Wherever a method is named below, the value is a machine-learned estimate of what it would give, not a calculation or measurement. Some random noise has been added.

What does surrogate r2SCAN give for the interface segregation energy (lowest-energy interface site minus semiconductor bulk site) of interstitial W at the interface between ZrW2 (relaxed from COD 1540828) and Si(111) (remark: an idealized interface)? -2.0 eV.
Here the relaxed work of separation for the Rh(111)/PtCoO2(01-12) (delafossite structure) boundary decorated with a sheet density of 1.3e15 B atoms per cm² (remark: this method has passed no lab check, and failed one on pairs that react) is given by surrogate r2SCAN+rVV10 as about 2.3 J/m².
With surrogate HSE06, the neutral binding energy (referenced to the two isolated neutral defects, positive if pairing is favoured) for N at an interstitial site as a nearest neighbour of interstitial Cu in Sc2O3 (Ia-3) is 4.2 eV.
When the 1NN complex of the Ca_Al substitutional defect with H occupying one O site in Al2O3 (R-3c) is treated with surrogate HSE06, the neutral complex binding energy is 1.79 eV.
With surrogate HSE06, the pair binding strength (energy by which the neutral pair lies below its separate neutral constituents) for Ni at an interstitial site and Be on a host lattice site in adjacent positions in the silicon lattice is about 2.15 eV.
Result for a defect pair in SiGe, ordered as zinc blende (the real alloy is random) with a single Mn atom replacing Si next to a single Ga atom replacing Si, surrogate HSE06 level, binding energy (separated minus paired, all defects neutral): about 0.8 eV.
Our surrogate HSE06 estimate of the pair binding energy (neutral charge states, negative if unbound) for a pair of adjacent defects in CaF2 (Fm-3m) comprising Te on the F sublattice and the Mg-on-Ca substitution is about 1.4 eV.
Checked the surrogate r2SCAN relaxed separation energy per unit area for a layer of Ag(111) on a substrate of VSi2(11-21) (C40 structure) with an amount of Al equivalent to 0.14 ML sandwiched between them (remark: not checked against measurements) and got about 1.73 J/m2.
With the surrogate r2SCAN functional, the bulk-to-interface transfer energy (dopant energy at the best interface site minus that in the semiconductor) for the N interstitial at the buried interface of Li (bcc)-covered Si(001) (remark: an idealized interface) works out to about -1.48 eV.
Question: For the interface between Sb(0001) and fluorite-type CoSi2(110) containing 3/4 ML of H (remark: this method has passed no lab check, and failed one on pairs that react), what is the film-substrate work of separation (including relaxation, with the impurity remaining on the surface where it is more stable) in surrogate r2SCAN+rVV10? Answer: 1.2 J/m2.
Surrogate r2SCAN predicts the interface segregation energy for a single Bi atom replacing Si at the boundary between SiGe(001) and a film of amorphous Nb0.9Ti0.1O2.45 (remark: an idealized interface; a learned potential made the glass) to be -1.0 eV.
The surrogate r2SCAN+rVV10 data give the interfacial work of separation (both surfaces relaxed, impurity retained by the one that binds it more strongly) for Rh(001) deposited over P at 0.60 monolayer coverage on spinel-type ZnGa2O4(001) (remark: this method failed a lab check: a work of adhesion's change between two substrates) as 1.0 J/m2.
The surrogate r2SCAN interface segregation energy (lowest-energy interface site minus semiconductor bulk site) for the Hf_i defect at the YGa2/Si(111) interface (remark: an idealized interface) is -1.1 eV.
We consider a layer of Sn(100) on a substrate of fluorite-type CoSi2(110) with F at 3.3 atoms per nm² sandwiched between them (remark: this method has passed no lab check, and failed one on pairs that react), for which the surrogate r2SCAN+rVV10 work of adhesion (energy per area to part the interface into relaxed surfaces, leaving the impurity where the energy is lower) is 1.1 J/m².
